Estimated by a model fitted to DFT

- film of cubic SrMg(111) on α-Mg3Sb2(0001): ML-r2SCAN+rVV10 (remark: this method failed a lab check: work of separation) work of separation W_sep 1.29 J/m²
- film of hexagonal Nb3Se4(11-20) on cubic RhSi(111): ML-r2SCAN+rVV10 work of separation W_sep 1.4 J/m²
- film of tetragonal CoPt(101) on tetragonal FeGa3(111): ML-r2SCAN+rVV10 (remark: this method failed a lab check: work of separation) work of separation W_sep 2.95 J/m²
- film of rhombohedral PdCoO2(01-12) on orthorhombic FeAl6(100): ML-r2SCAN+rVV10 work of separation W_sep 2.81 J/m²
- film of rhombohedral Y2C(0001) on hexagonal Ti(10-10): ML-r2SCAN+rVV10 work of separation W_sep 2.54 J/m²
- Mo(110) on NiSi(011) (MnP structure): ML-r2SCAN+rVV10 (remark: this method has passed no lab check, and failed one on pairs that react) work of separation W_sep 4.01 J/m²
- film of cubic AcH2(110) on tetragonal WSi2(001): ML-r2SCAN+rVV10 work of separation W_sep 1.7 J/m²
- film of cubic V3Sn(111) on bcc W(110): ML-r2SCAN+rVV10 work of separation W_sep 4.79 J/m²
- film of tetragonal Na2HgO2(001) on trigonal Li2ZrF6(10-10): ML-r2SCAN+rVV10 work of separation W_sep 0.58 J/m²
- Fd-3m YIr2(100) on I41/a CaMoO4(001): ML-r2SCAN+rVV10 (remark: this method failed a lab check: work of separation) work of separation W_sep 1.89 J/m²
- film of hexagonal Sm(0001) on cubic MgAu(100): ML-r2SCAN+rVV10 work of separation W_sep 2.78 J/m²
- film of cubic TiRu(100) on hexagonal Nb3Te4(10-10): ML-r2SCAN+rVV10 work of separation W_sep 2.36 J/m²
- Zn(0001) on B-ended MgB2(10−14) (aluminium diboride structure): ML-r2SCAN+rVV10 (remark: this method has passed no lab check, and failed one on pairs that react) work of separation W_sep 1.42 J/m²
- film of tetragonal Na2HgO2(001) on cubic ScAuSn(100): ML-r2SCAN+rVV10 work of separation W_sep 0.55 J/m²
- film of cubic Ir(111) on β-W(100): ML-r2SCAN+rVV10 work of separation W_sep 6.26 J/m²
- film of cubic RuAl(110) on rocksaline MgMoN2(10-10): ML-r2SCAN+rVV10 (remark: this method failed a lab check: work of separation) work of separation W_sep 2.17 J/m²